Calculated results with some random noise added

4H-SiC, single Si vacancy as a nearest neighbour of the As-on-Si substitution by approximate HSE06 (remark: As_Si–v_Si(+1) can rearrange into a lower defect; As_Si–v_Si(0) can rearrange into a lower defect; As_Si–v_Si can rearrange into a lower defect) => position of the +1/0 level above the VBM 1.05 eV
o-HfO2 (Pca21), Ta-on-Hf substitution in the first coordination shell of substitutional Sc on the Hf site by approximate HSE06 => reaction energy gain for Sc_Hf(-1) + Ta_Hf(+1) → Sc_Hf–Ta_Hf(0) 0.32 eV